ML-r²SCAN gives AuB2Cu2InS6 in I-4, no. 82 a high-frequency dielectric constant ε_∞ (r2SCAN) of 8. ML-r²SCAN predicts that B14Nb4Ni in P-62m, no. 189 has a ΔE_f of -0.4 eV atom⁻¹. an ML model of the study of a defect (r2SCAN, against HSE06's band edges) predicts that Cl replacing O (Cl_O) in O7Tl2U2 in Imma, no. 74 (remark: further charges may be stable) has a mid-gap defect formation energy in the most favourable chemical-potential limit of 1.2 eV. ML-r²SCAN predicts that La4Si2Sn5 in Cmce, no. 64 has a bulk modulus K of 61 GPa. ML-r²SCAN predicts that the a-SiO2/a-HfO2 heterostructure with a ternary oxide interlayer of 50 cation% Lu and 50 cation% P (remark: a learned potential made the glass; this method failed a lab check; the HfO2 is largely crystalline) has a Vth change of -0.27 V. ML-r²SCAN gives a (010) slab of CaScZn10 in Pmmm, no. 47 a surface formation energy of 1.2 J/m2. ML-r2SCAN+U gives Na2NiO4Ti in P-1, no. 2 (remark: without LO-TO splitting) a maximum zone-center phonon frequency (no LO-TO splitting) of 649 1/cm. ML-HSE06 + spin-orbit coupling gives the InP0.5625As0.4375/AlSb0.125As0.875 heterojunction, (001) orientation, at the in-plane lattice constant of AlAs0.875Sb0.125 (remark: this method failed a lab check) a valence-band offset (InAs0.4375P0.5625 minus AlAs0.875Sb0.125) of 0.3 eV. ML-r2SCAN with HSE06 band edges predicts that Sb replacing Sn (Sb_Sn) in ilmenite-type CaO3Sn (remark: further charges may be stable) has a (0/+1) thermodynamic transition level above the valence band edge of 4.3 eV. ML-r2SCAN+U predicts that Ni2O7SeSi2Zn2 in P2_1, no. 4 has a valence-band hole effective mass of 5 m_e. ML-HSE predicts that Ag2O4PbRa in I4/mmm, no. 139 has an estimated energy gap of 0.0 eV. ML-HSE predicts that a Ge antisite on the As site (Ge_As) in As2Ge2S7 in Pc, no. 7 (remark: further charges may be stable) has a (0/+1) thermodynamic transition level above the valence band edge of 1.0 eV. ML-HSE predicts that AsBiO6Sr2 in Cmc2_1, no. 36 has an electronic dielectric constant of 3.4. ML-r²SCAN gives CCaFSc in Pnma, no. 62 an electron effective mass of 0.6 m_e. ML-r²SCAN gives an IrSi contact on AlGaSb2(110) a γ_int of 0.9 J/m2. ML-r²SCAN gives the crystalline HfNbC2–amorphous Al2O3 interface, with 2 interfacial O atoms per nm² (remark: a learned potential made the glass; this method failed a lab check) an effective work function of the metal on the dielectric of 5.4 eV.